Estimated by a model fitted to DFT

With surrogate HSE06, we obtain for the nearest-neighbour configuration of W substituting for Hf and Nb at a site normally held by Hf in HfO2 in Pca21 (remark: shallow levels aren't counted) a transition level above valence band (+1/0) of 3.81 eV.